ML estimates for materials that may not exist (not first-principles results):

compound	symmetry	theory	remark	result
Hf1 Mo3 Ta2	#123	ML-DFT (r2SCAN)	-	shear modulus 50 GPa
ZrZn2/Si(110)	-	ML-r2SCAN with HSE06 band edges	this method failed a lab check	barrier height Φ_Bn 0.32 eV
single-layer Bi2Te3 on an AuIn2(111) electrode	-	ML-r2SCAN+rVV10 with HSE06 band edges	this method failed a lab check	barrier height Φ_Bn -0.75 eV
Pnma Ni3B(011) on C2/m Lu2Si2O7(110)	-	ML-r2SCAN+rVV10 with HSE06 band edges	this method failed a lab check	barrier height Φ_Bn 2.47 eV
Al2 Ba1 Ga2 Se7	#125	ML-r2SCAN+rVV10	-	shear modulus 19.9 GPa
single-layer PtTe2 on a Cd(10-10) electrode	-	ML-r2SCAN+rVV10 with HSE06 band edges	this method failed a lab check	barrier height Φ_Bn 0.66 eV
Fe5 Ge2 Si3 (001)	#63	ML-DFT (r2SCAN)	-	surface energy γ 1.61 J/m2
B3 Li1 O5	#33	ML-hybrid DFT (HSE06)	-	high-frequency dielectric constant ε_∞ 2.50